# Approximate values from a learned model for possibly hypothetical materials (not calculations)

Rb2Mo3O10 (Pnma)
functional: ML-r2SCAN+U
conduction-band effective mass: 6.4 mₑ

Ti₂Fe₂GaSb (No. 6)
functional: ML-r2SCAN
conduction-band effective mass: 1.17 mₑ

CoSb₂Se₄ (No. 12)
functional: ML-r2SCAN+rVV10
conduction-band effective mass: 2.8 mₑ

EuGa₃P₆H₄N₁₅ (No. 4)
functional: ML-r2SCAN
conduction-band effective mass: 0.63 mₑ

barium samarium niobate (Ba₂SmNbO₆) (No. 225)
functional: ML-r2SCAN
conduction-band effective mass: 0.72 mₑ

praseodymium scandium borate (PrSc₃(BO₃)₄) (No. 15)
functional: ML-r2SCAN
conduction-band effective mass: 6.1 mₑ

Ra3Gd2MoO9 (P-3m1)
functional: ML-r2SCAN
conduction-band effective mass: 1.16 mₑ

Ge₁₁H₂₁AgCl₄N₂ (No. 36)
functional: ML-r2SCAN+rVV10
conduction-band effective mass: 1.09 mₑ

NiHoF₆ (No. 148)
functional: ML-r2SCAN+U
conduction-band effective mass: 13.9 mₑ

SnMoO4 (Pnna)
functional: ML-r2SCAN
conduction-band effective mass: 2.00 mₑ

SrPdSn2O6 (R3)
functional: ML-r2SCAN+rVV10
conduction-band effective mass: 1.99 mₑ

RuOF2 (P6/mmm)
functional: ML-r2SCAN
conduction-band effective mass: 1.83 mₑ

K4RbReO6 (P21/c)
functional: ML-r2SCAN
conduction-band effective mass: 1.70 mₑ

KPbPS₄ (No. 19)
functional: ML-r2SCAN+rVV10
conduction-band effective mass: 1.19 mₑ

Zn₂CoTa₂O₈ (No. 15)
functional: ML-r2SCAN+U
conduction-band effective mass: 4.9 mₑ

Y₂InCoO₆ (No. 14)
functional: ML-r2SCAN+U
conduction-band effective mass: 2.63 mₑ